Surrogate-model predictions for possibly hypothetical materials (not calculations).

Within ML-r2SCAN, Ti2Ta2C3O [#166] is found to have a shear modulus of 170 GPa. GaZn2FeTi2(PO4)6 [#146] was studied in ML-r2SCAN+U, where its shear modulus equals 57 GPa. Within ML-PBEsol, Nb5B6 [#65] is found to have a shear modulus of 220 GPa. CoNi3Si2 [#164] was studied in ML-r2SCAN, where its shear modulus equals 66 GPa. Eu3Ti2Ag12P10 [#147] was studied in ML-r2SCAN, where its shear modulus equals 34.0 GPa. Y5Co4Rh [P4/mmm] was studied in ML-r2SCAN, where its shear modulus equals 47.5 GPa. Hf8Ge [C2/m] was studied in ML-r2SCAN, where its shear modulus equals 55 GPa. Within ML-r2SCAN+U, CoMn3O8 [#186] is found to have a shear modulus of 92 GPa. Within ML-r2SCAN, Sr2AgAuSn2 [#156] is found to have a shear modulus of 24.9 GPa. Na3Pd2F7 [#2] was studied in ML-r2SCAN, where its shear modulus equals 16.1 GPa. ZnCdCo11O3F23 [#47] was studied in ML-r2SCAN+U, where its shear modulus equals 36.8 GPa. MoSb3C3 [R3m] was studied in ML-PBEsol, where its shear modulus equals 38.6 GPa.